These calculated values have been blurred a little, so none is exact.

If you need the band offset CBM(top layer) − CBM(bottom layer) for the 2D heterostructure HfS2/HfSe2, approximate r2SCAN+rVV10 with HSE06 band edges gives -0.23 eV.
When migration of the Ta_Al–V_Al pair in Al is treated with approximate DFT (r2SCAN), the vacancy formation energy E_f is about 0.64 eV.
Based on approximate r2SCAN+rVV10 with HSE06 band edges, the φBn for Rh(111) on Si3N4(0001) (β-silicon nitride structure) is estimated at about 4.3 eV.
When In solute in Ir at 400 K is treated with approximate DFT (r2SCAN), the strongest segregation energy is -1.4 eV.
The approximate HSE06 with spin–orbit coupling number for the band offset VBM(first layer) − VBM(second layer) of Ge/Si0.71875Ge0.28125 on Si0.25Ge0.75(001) is about 0.56 eV.
What does approximate DFT (r2SCAN) give for the migration barrier for 3D percolation of cobalt diffusing interstitially in anatase TiO2 (+3 charge state, unpaired electrons: 2)? about 1.1 eV.
The approximate hybrid DFT (HSE06) metastable ε(+1/0) − Ev for N_i-P_C in 4H-SiC (P6_3mc) is 0.76 eV.
The approximate DFT (r2SCAN) result for the ε(-2/-3) − Ev of In on Hf's site next to Ti on Hf's site in monoclinic HfO2 (P21/c) is 4.52 eV.
We report the approximate PBE0 metastable ε(+1/0) − Ev for O vacancy in β-Ga2O3 (C2/m) as about 2.5 eV.
The φBn obtained with approximate r2SCAN with HSE06 band edges for the Pd2Si/ZnO(000-1) metal-semiconductor junction (remark: this method failed its lab check) is about 0.8 eV.
Evaluating the migration barrier for 3D percolation for Ar migration by the interstitial mechanism in ZnSe (F-43m, zinc-blende, charge 0) with approximate DFT (r2SCAN) gives 0.1 eV.
Result for Al0.3125Ga0.6875P/Al0.625Ga0.375P on GaP(001), approximate HSE06 with spin–orbit coupling level, band offset CBM(second layer) − CBM(first layer): about -0.25 eV.
For Sr_Zr-N_O in monoclinic ZrO2, the minimum computed energy of the pair at 4.94 Å relative to the pair at its shortest separation (total charge -3) at the approximate DFT (r2SCAN) level of theory is -0.60 eV.
The approximate DFT (r2SCAN) result for the migration barrier height along [0 1 0] of lithium diffusing interstitially in θ-Al2O3 (+1 charge state) is about 0.01 eV.
Turning to potassium diffusing interstitially in polar orthorhombic HfO2 (+1 charge state), the approximate hybrid DFT (HSE06) migration barrier height along [1 0 0] amounts to about 2.00 eV.
